Estimated by a model fitted to DFT

Calculations on Fe on the Zr sublattice adjacent to a single C atom replacing O in monoclinic ZrO2 with surrogate HSE06 yield an energy lowering upon pairing, C_O(-2) + Fe_Zr(-1) → C_O–Fe_Zr(-3) of -0.2 eV. With estimated HSE06, we obtain for the Sn_Ga-F_i pair in wurtzite GaN a stabilization energy of the pair in Sn_Ga(+1) + F_i(+1) → Sn_Ga–F_i(+2) of -0.59 eV. Calculations on a single S atom replacing O paired with O at an interstitial site at nearest-neighbour distance in HfZrO4 in Pc (an ordered alloy) with ML-predicted HSE06 yield a binding energy (positive if they attract) (S_O(+6) + O_i(0) → S_O–O_i(+6)) of 2.77 eV. With ML-predicted HSE06, we obtain for a complex of an As_Zr substitution and a Zn_Si substitution in zircon-type ZrSiO4 a fixed-charge binding energy (q = 0) of 1.08 eV. Calculations on a complex of a Be atom at an interstitial site and interstitial Na in monoclinic HfO2 with estimated HSE06 yield a pair binding energy (Be_i(0) + Na_i(-1) → Be_i–Na_i(-1)) of 0.83 eV. With surrogate HSE06, we obtain for the 1NN complex of Cr at an interstitial site with Zr at a site normally held by Be in wurtzite BeO a binding energy (positive if they attract) (Zr_Be(+2) + Cr_i(+3) → Zr_Be–Cr_i(+5)) of -2.95 eV. With ML-HSE06, we obtain for interstitial Fe next to interstitial Li in quartz (SiO2) in P3221 a binding energy of the pair in charge state +1 of 0.2 eV. Calculations on B on Ti's site next to interstitial vanadium (V, which isn't a vacancy) in rutile TiO2 in P42/mnm with ML-predicted HSE06 yield a complex binding energy (positive means attraction) for neutral defects of 3.42 eV. Calculations on an I atom occupying a Si site paired with a Sb atom occupying a Si site in zinc-blende SiGe in F-43m (an ordered alloy) with estimated HSE06 yield a pair binding energy at total charge 0 of 0.3 eV. With surrogate HSE06, we obtain for Br at a site normally held by As with F at a site normally held by As as its nearest neighbour in CuAu-I ordered InGaAs2 in P-4m2 (an ordered alloy) an association energy for Br_As(+2) + F_As(0) → Br_As–F_As(+2) of 0.6 eV. With surrogate HSE06, we obtain for Na at a site normally held by Si as a nearest neighbour of Ge substituting for Si in β-Si3N4 a binding energy (positive if they attract) (Ge_Si(0) + Na_Si(-3) → Ge_Si–Na_Si(-3)) of -0.04 eV. With ML-estimated HSE06, we obtain for the Ti_Cu-V_Cu pair in cuprite Cu2O a neutral-state association energy of 2.33 eV. Calculations on substitutional Al on the Zn site as a nearest neighbour of a single Ga atom replacing Zn in sphalerite ZnSe with estimated HSE06 yield a binding energy of the complex formed via Al_Zn(+1) + Ga_Zn(+1) → Al_Zn–Ga_Zn(+2) of -0.25 eV. Calculations on aluminum at a substitutional site adjacent to vanadium in an interstitial position in Si-I with ML-predicted HSE06 yield a binding energy Eb for Al(Si)⁻ + vanadium(i)²⁺ + h⁺ -> (Al(Si)-vanadium(i))²⁺ (energy released on pairing) of 1.19 eV. Calculations on the Ag_Al-Mg_Al complex in alpha-Al2O3 in R-3c with estimated HSE06 yield a binding energy evaluated at the conduction band's bottom of -0.84 eV. With ML-estimated HSE06, we obtain for yttrium on the lanthanum site beside a Ca_La substitution in hexagonal La2O3 in P-3m1 a pair binding energy for a Fermi level at mid-gap of 0.08 eV. Calculations on the Ga_Al substitutional defect with the Mn_Al substitutional defect as its nearest neighbour in wurtzite AlN in P63mc with ML-HSE06 yield a binding energy, neutral complex from neutral partners of 0.01 eV. Calculations on a complex of a Be atom occupying a Ga site and a Cr_i interstitial in zinc-blende GaP with ML-estimated HSE06 yield a binding energy (positive if they attract) (Fermi level at mid-gap) of 0.75 eV. With ML-HSE06, we obtain for the As_Si-H_C complex in 4H-SiC in P63mc a binding energy with the Fermi level at mid-gap of 1.55 eV. With ML-predicted HSE06, we obtain for the Cu_i defect as a nearest neighbour of one Al atom in place of a host C atom in diamond a binding energy for E_F pinned at the conduction band's bottom of -0.1 eV. With estimated HSE06, we obtain for a complex of substitutional niobium on the tungsten sublattice and a Zr_W substitution in 2H-WSe2 in P63/mmc a complex binding energy, Nb_W(-1) + Zr_W(0) + h⁺ → Nb_W–Zr_W(0) of 0.13 eV. With ML-HSE06, we obtain for the nearest-neighbour pair of the Fe-on-Ga substitution and the P_Ga substitutional defect in β-Ga2O3 in C2/m a binding energy of the neutral pair of 0.42 eV. With ML-predicted HSE06, we obtain for the Na_Ge-Fe_i complex in α-quartz GeO2 a binding energy evaluated at the conduction band's bottom of 1.59 eV. With ML-predicted HSE06, we obtain for a Se atom occupying an As site beside an Al atom occupying a Ga site in zinc-blende GaAs in F-43m a binding energy evaluated at the valence band's top of 0.03 eV. Calculations on the first-neighbour pair formed by a vacancy on the Ga sublattice and an interstitial Be atom in crystalline InGaZnO4, with Ga and Zn ordered in rows with estimated HSE06 yield a binding energy of the neutral pair of 6.32 eV. With surrogate HSE06, we obtain for the Cd_Zn-K_Zn pair in ZnTe in F-43m a binding energy (positive if they attract) (Cd_Zn(0) + K_Zn(0) → Cd_Zn–K_Zn(0)) of 0.08 eV. Calculations on the Si_Ge-Ni_i complex in α-Ge with estimated HSE06 yield a binding energy with pair and constituents neutral of 0.1 eV. With surrogate HSE06, we obtain for the F_O-Ni_Mg pair in rock-salt MgO an energy gain upon F_O(+1) + Ni_Mg(0) → F_O–Ni_Mg(+1) of 0.13 eV. Calculations on Lu on the Zn sublattice as a nearest neighbour of a single Si atom replacing Zn in wurtzite ZnO in P63mc with ML-HSE06 yield an energy lowering upon pairing, Lu_Zn(+1) + Si_Zn(+2) → Lu_Zn–Si_Zn(+3) of -0.89 eV. With estimated HSE06, we obtain for a complex of a Cl_As substitution and substitutional Hf on the B sublattice in zinc-blende BAs a binding energy (positive if they attract) (Cl_As(0) + Hf_B(+1) → Cl_As–Hf_B(+1)) of 1.01 eV. Calculations on aluminum in place of one zinc atom paired with yttrium replacing a zinc atom in zinc-blende ZnS with estimated HSE06 yield a binding energy of the neutral pair of 0.77 eV. With ML-HSE06, we obtain for the Ge_Y-In_Y pair in bixbyite Y2O3 a neutral binding energy of 0.21 eV.